Surrogate-model predictions for materials that may not exist.

At the ML-r2SCAN level, Y2Cu3Ag4P3Pd18 (space group P21/m) shows a visible light transmission (VLT) through a 10 nm film of 27.0 %.
At the ML-r2SCAN level, La2Zn3In (space group Fmmm) shows a visible light transmission (VLT) through a 10 nm film of 30.3 %.
At the ML-r2SCAN level, Y3Zn4Ga7 (space group C2/m) shows a visible light transmission (VLT) through a 10 nm film of 15.4 %.
According to ML-r2SCAN, Mg2AgB3 (space group R-3m) has a visible light transmission (VLT) through a 10 nm film of 37.6 %.
According to ML-r2SCAN, Ca2Pd3Au (space group R-3m) has a visible light transmission (VLT) through a 10 nm film of 29.4 %.
At the ML-r2SCAN level, Mg2Pt3Sn (space group R-3m) shows a visible light transmission (VLT) through a 10 nm film of 25.2 %.
According to ML-r2SCAN, Zr3Ru2OsB3 (space group Amm2) has a visible light transmission (VLT) through a 10 nm film of 16.9 %.
At the ML-r2SCAN level, Sc2Zn9Sn (space group P4/mmm) shows a visible light transmission (VLT) through a 10 nm film of 17.6 %.
At the ML-r2SCAN level, BaIrCu2Ge (space group I4mm) shows a visible light transmission (VLT) through a 10 nm film of 29.9 %.
At the ML-r2SCAN level, Co28Ru (space group I-43m) shows a visible light transmission (VLT) through a 10 nm film of 18.2 %.
At the ML-r²SCAN+rVV10 level, La8Sb4PtSe6S4 (space group I-42m) shows a visible light transmission (VLT) through a 10 nm film of 65.2 %.
At the ML-r2SCAN level, W2Zn2Al7 (space group C2/m) shows a visible light transmission (VLT) through a 10 nm film of 23.4 %.
According to ML-r2SCAN, Sc2Ga3SnOs (space group Pmm2) has a visible light transmission (VLT) through a 10 nm film of 21.8 %.
At the ML-r2SCAN level, Pd4VAs2 (space group P4/mmm) shows a visible light transmission (VLT) through a 10 nm film of 22.9 %.
According to ML-r2SCAN, Sr6Ca2Mg3In3Te (space group Cm) has a visible light transmission (VLT) through a 10 nm film of 38.2 %.
According to ML-r2SCAN, Ti3TaAl2 (space group Cmmm) has a visible light transmission (VLT) through a 10 nm film of 18.3 %.
At the ML-r2SCAN level, Ti2Co3Al (space group P-3m1) shows a visible light transmission (VLT) through a 10 nm film of 16.0 %.
According to ML-r2SCAN, Ba12Ir3Pt4 (space group Pmm2) has a visible light transmission (VLT) through a 10 nm film of 40.4 %.
According to ML-r2SCAN, ordered Hf0.75Ti0.25As (space group P3m1) has a visible light transmission (VLT) through a 10 nm film of 31.5 %.
According to ML-r2SCAN, Ba2PdAu2 (space group C2/m) has a visible light transmission (VLT) through a 10 nm film of 41.3 %.
According to ML-r2SCAN, Cr5As2P (space group I4/mcm) has a visible light transmission (VLT) through a 10 nm film of 27.3 %.
According to ML-r2SCAN, MnNb3Zn17 (space group Immm) has a visible light transmission (VLT) through a 10 nm film of 21.9 %.
At the ML-r²SCAN+rVV10 level, ZrSc2Si4Te4Se6 (space group I4mm) shows a visible light transmission (VLT) through a 10 nm film of 44.2 %.
According to ML-r2SCAN, Mn3InGa4Ag5 (space group R3m) has a visible light transmission (VLT) through a 10 nm film of 24.9 %.
At the ML-r²SCAN+rVV10 level, LaCuPO (space group P4/nmm) shows a visible light transmission (VLT) through a 10 nm film of 62.2 %.
At the ML-r2SCAN level, Pd5HgSe (space group P4/mmm) shows a visible light transmission (VLT) through a 10 nm film of 23.4 %.
At the ML-r2SCAN level, ordered Ge0.75Sn0.25 (space group R-3m) shows a visible light transmission (VLT) through a 10 nm film of 22.2 %.
At the ML-r2SCAN level, Te3Pd4In2 (space group P-3m1) shows a visible light transmission (VLT) through a 10 nm film of 29.8 %.
At the ML-r2SCAN level, PdAgAu2 (space group P4/mmm) shows a visible light transmission (VLT) through a 10 nm film of 33.2 %.
According to ML-r2SCAN, La2Pd4Be3Ge (space group P-4m2) has a visible light transmission (VLT) through a 10 nm film of 33.7 %.
According to ML-r²SCAN+rVV10, Ca8Ge4Te8AsS5 (space group R-3m) has a visible light transmission (VLT) through a 10 nm film of 59.8 %.
According to ML-r²SCAN+rVV10, La3SbAs4 (space group Cmmm) has a visible light transmission (VLT) through a 10 nm film of 34.8 %.